Surrogate-model predictions

Within ML-predicted r²SCAN+rVV10, a Rh(111) coating on Ga2O3(11−20) (corundum type) (remark: this method failed a lab check: a work of adhesion's change between two substrates) is found to have a work of separation of 1.75 J/m^2.